About these data: all values are estimated by a machine-learned model of the named method and are neither calculated nor measured. Some random noise has been added.

Our ML-estimated HSE06 estimate of the neutral-pair binding energy (positive when the pair is more stable than its separate neutral parts) for Pd on the Si sublattice as a nearest neighbour of the Cu_Si substitutional defect in SiGe (F-43m) is 0.5 eV.
As for a pair of adjacent defects in SiGe (F-43m) comprising a single Al interstitial and a single Li atom replacing Si, the neutral binding energy (referenced to the two isolated neutral defects, positive if pairing is favoured) with ML-estimated HSE06 comes out at 3.43 eV.
Applied to a vacancy decorated with three Se and one Sb on adjacent substitutional sites in germanium, ML-estimated HSE06 gives the total association energy (energy released when the vacancy and all dopants come together, all species neutral) as 8.1 eV.
Entry for a single Ag atom replacing Ge in the first coordination shell of the Zr interstitial in SiGe, ordered as zinc blende (the real alloy is random) (remark: all defects neutral): ML-estimated HSE06 defect-pair binding energy = 2.3 eV.
For reference, the ML-estimated HSE06 capture energy (drop in energy on adding one neutral interstitial to the neutral cluster) for an interstitial C atom bound to a vacant site bordered by one In in substitutional positions in Ge is about 4.24 eV.
For As at a site normally held by Si directly beside a single Br atom replacing Ge in SiGe, the pair binding strength (energy by which the neutral pair lies below its separate neutral constituents) at the ML-estimated HSE06 level of theory is 1.7 eV.
For silicon containing the Ta interstitial attached to a vacancy whose nearest neighbours include two N, the sequential binding energy (energy with which the preformed neutral cluster holds one further neutral interstitial) expected from ML-estimated HSE06 is about 2.4 eV.
For the pair binding energy (neutral charge states, negative if unbound) of Se occupying one Ge site as a nearest neighbour of Cr at a site normally held by Ge in SiGe, ordered as zinc blende (the real alloy is random), ML-estimated HSE06 yields 1.3 eV.
Using ML-estimated HSE06, we find that the attachment energy (one extra neutral interstitial joining a neutral cluster, positive if bound) for one C atom in an interstitial position trapped by a cluster of two Ga substituted next to a vacancy in silicon is 5.6 eV.
The predicted neutral-interstitial binding energy for a cluster of two Se substituted next to a vacancy in Si (Fd-3m) after capturing interstitial O, using ML-estimated HSE06, is about 2.9 eV.
Estimated cumulative binding energy for a vacancy whose nearest neighbours include one N and one Be in Ge (remark: all defects neutral) (ML-estimated HSE06): 2.17 eV.
Evaluating the binding energy (neutral pair relative to its separate neutral parts, positive if bound) for Al at a site normally held by Si and one Ru atom in an interstitial position in adjacent positions in the silicon lattice with ML-estimated HSE06 gives 1.54 eV.
System: the P_Ge substitutional defect in the first coordination shell of an extra Nb atom between lattice sites in germanium (remark: all defects neutral); functional: ML-estimated HSE06; defect-defect binding energy: 0.6 eV.
For reference, the ML-estimated HSE06 defect binding energy (pair and separate parts all uncharged, positive means bound) for the Mn_i defect as a nearest neighbour of the Ag interstitial in Si (Fd-3m) is about 0.6 eV.
With the ML-estimated HSE06 functional, the defect binding energy (pair and separate parts all uncharged, positive means bound) for W occupying one Ge site paired with the Se_Ge substitutional defect at nearest-neighbour distance in SiGe, ordered as zinc blende (the real alloy is random) works out to about 1.16 eV.
